# Machine-learning estimates for known or invented materials

| compound | space group | case | theory | remark | result |
|---|---|---|---|---|---|
| ScIr on an AlGaN2(0001) substrate | - | - | ML-r²SCAN with HSE06 band edges | this method failed a lab check | n-type Schottky barrier 1.30 eV |
| Yb3Ge5 on a diamond(110) substrate | - | - | ML-r²SCAN with HSE06 band edges | this method failed a lab check | n-type Schottky barrier 4.15 eV |
| InAl3P4 | P-43m | - | ML-DFT-r2SCAN | - | total (electronic + ionic) dielectric constant 10.3 |
| a-ZrO2–Tc interface | - | - | ML-DFT-r2SCAN | a learned potential made the glass | unrelaxed interfacial separation energy per unit area 2.80 J m-2 |
| zinc antimony nitride | #36 | - | ML-r²SCAN, without spin-orbit coupling, over all directions | - | CBM effective mass 0.130 m_e |
| Mg2Sn2AsP3 | #5 | nickel substituting for magnesium (Ni_Mg) | an ML model of the study of a defect (r²SCAN+rVV10, against HSE06's band edges) | further charges may be stable | defect formation energy E_f (EF at midgap, most favorable chemical potentials) 1.60 eV |
| amorphous In2O3-doped Na2O (17 mol% In2O3) | - | - | ML-DFT-r2SCAN | a learned potential made the glass | static relative permittivity 10.0 |
| Ac2S2(S2) | #12 | - | ML-DFT-r2SCAN | - | elastic shear modulus 23.7 GPa |
| CaSr2In2Al3 | #194 | - | ML-DFT-r2SCAN | - | ωp 2.94 eV |
| Ag2CdSnSe4 | I-42m | Sn on Ag's site | ML-DFT-HSE06 | further charges may be stable | charge-state transition level (+1/0) referenced to the VBM 0.68 eV |
| Bi2GdS4I(131) surface | #12 | - | ML-r²SCAN+D4 | - | E_vac − E_VBM 5.95 eV |
| Fm-3m NbN(100) on F-43m BAs(111)B | - | - | ML-r²SCAN+rVV10 with HSE06 band edges | this method failed a lab check | n-type Schottky barrier 1.59 eV |
| amorphous HfO2-TiO2-Lu2O3 (30.6 mol% TiO2 and 9.3 mol% Lu2O3, balance HfO2) | - | - | ML-r²SCAN+rVV10 | a learned potential made the glass | formation energy -3.64 eV/atom |
| Y5SiSe5 | #12 | - | ML-r²SCAN+rVV10 | - | ΔHf -1.97 eV/atom |
| FeNi2Pt2 | #107 | iron–platinum anti-site defect pair, charge: 0 | ML-DFT-r2SCAN | - | antisite pair formation energy (nearby sites) 0.30 eV |
| InP–GaAs1−xSbx (x = 0.6875) heterointerface, coherently strained to (001)-oriented GaAs | - | - | ML-HSE06 with spin–orbit coupling | this method failed a lab check | CBM of GaAs0.3125Sb0.6875 relative to InP 0.32 eV |